formula; theory; remark; Schottky barrier height for electrons [eV]
Mg5Ga2 on AlGaAs2(110); ML-r2SCAN with HSE06 band edges; this method failed a lab check; 0.86
TaPd3 on ZnO(000-1); ML-r2SCAN with HSE06 band edges; this method failed a lab check; 0.49
Rh3Te2 on ZnO(000-1); ML-r2SCAN with HSE06 band edges; this method failed a lab check; 1.18
TiFe2Ga on Si(111); ML-r2SCAN with HSE06 band edges; this method failed a lab check; 0.31
Ag3Sn on Ge(001); ML-r2SCAN with HSE06 band edges; this method failed a lab check; 0.63
Yb on diamond(110); ML-r2SCAN with HSE06 band edges; this method failed a lab check; 4.13
FeAl on β-Ga2O3(001); ML-r2SCAN with HSE06 band edges; this method failed a lab check; -0.08
Ti2Ga on ZnSe(001); ML-r2SCAN with HSE06 band edges; this method failed a lab check; 1.05